Estimated by a model fitted to DFT

Formula & Theory & Remark & Work of interfacial separation [J m-2] \\
\hline
I4/mmm Pt2Si(101) on I41/a SrMoO4(112) & ML-r2SCAN+rVV10 & this method failed a lab check: work of separation & 0.67 \\
Fm-3m NaF(100) on P42/mnm SnO2(110) & ML-r2SCAN+rVV10 & - & 1 \\
I4/m Ti5Se4(100) on R3m NiS(11-20) & ML-r2SCAN+rVV10 & - & 1.52 \\
hexagonal WC(11-20) on cubic CuCl(111)A & ML-r2SCAN+rVV10 & this method failed a lab check: work of separation & 1.1 \\